Estimated by a model fitted to DFT

Pm-3m HfRu(110) on P42/mnm IrO2(100) | estimated r2SCAN+rVV10 | work of interfacial separation: 5.2 J/m^2